However they are worded, all statements below give machine-learned estimates of the named method's results, not calculations or measurements. Some random noise has been added.

Entry for an interstitial O atom next to Zn at an interstitial site in InGaAs2: ML-HSE06 binding energy (cost of moving the two defects far apart, all species neutral) = about 0.90 eV.
For the first-neighbour pair formed by the V_Ga defect and Ge occupying one In site in InGaZnO4, the ML-HSE06 neutral-pair binding energy is 2.68 eV.
Density functional theory with ML-HSE06 puts the binding energy (drop in energy from two distant neutral defects to one neutral pair) for the nearest-neighbour pair of Te on the C sublattice and As on the C sublattice in 3C-SiC at 0.4 eV.
Going by ML-HSE06, the pairing energy (isolated neutral defects minus neutral pair, positive if bound) for one O atom in an interstitial position with substitutional Pd on the B site as its nearest neighbour in cubic BN should be about 2.06 eV.
Evaluating the binding energy (cost of moving the two defects far apart, all species neutral) for a pair of adjacent defects in Si3N4 comprising a single Sb atom replacing N and As on the Si sublattice with ML-HSE06 gives 1.15 eV.
As for the S vacancy directly beside interstitial N in zinc-blende ZnS, the pairing energy (isolated neutral defects minus neutral pair, positive if bound) with ML-HSE06 comes out at about 5.65 eV.
Going by ML-HSE06, the neutral-pair binding energy for interstitial Mn and a single Mg atom replacing Zn side by side in ZnTe (F-43m) should be 0.9 eV.
For one S atom in an interstitial position in the first coordination shell of Bi occupying one S site in bulk 2H-MoS2, the neutral-state binding energy at the ML-HSE06 level of theory is about 0.12 eV.
The ML-HSE06 data give the neutral-pair binding energy (positive when the pair is more stable than its separate neutral parts) for N on the O sublattice paired with Na occupying one Y site at nearest-neighbour distance in Y2O3 as 0.0 eV.
The predicted binding energy (drop in energy from two distant neutral defects to one neutral pair) for the nearest-neighbour pair of W substituting for Ca and the In_Ca substitutional defect in fluorite CaF2, using ML-HSE06, is 0.21 eV.
In the ML-HSE06 description of SrTiO3 with H at a site normally held by O sitting right next to Co occupying one Ti site (remark: all defects neutral), the pair binding energy is 1.4 eV.
Checked the ML-HSE06 binding energy (separated minus paired, all defects neutral) for an extra Sc atom on the monolayer next to an adsorbed Ag atom in monolayer MoS2 and got about 2.1 eV.
Result for the 1NN complex of an extra Ti atom on the monolayer with the Zr_Mo substitutional defect in monolayer MoSe2, ML-HSE06 level, complex binding energy (sum of the two neutral formation energies minus that of the neutral pair): about 1.7 eV.
At the ML-HSE06 level, the neutral-state binding energy for a complex of an interstitial Cr atom and one Zr atom in an interstitial position at nearest-neighbour separation in HfO2 (P21/c) is about 0.1 eV.
For the association energy (energy released on pairing, with all species neutral) for an empty Zn lattice site and Mo substituting for Zn side by side in wurtzite ZnO, the ML-HSE06 value is 4.3 eV.
In this work, the pair binding energy (energy of the isolated neutral defects minus that of the neutral pair) for monolayer WSe2 containing one Mn atom in place of a host W atom and an adsorbed N atom as nearest neighbours at the ML-HSE06 level is 0.79 eV.
In the ML-HSE06 description of substitutional P on the Ce site with the O vacancy as its nearest neighbour in fluorite CeO2 (remark: all defects neutral), the defect-pair binding energy is about 0.9 eV.
ML-HSE06 | a defect pair in HfSiO4 with the Pt-on-Hf substitution next to H at a site normally held by O | defect binding energy (pair and separate parts all uncharged, positive means bound) | 1.6 eV
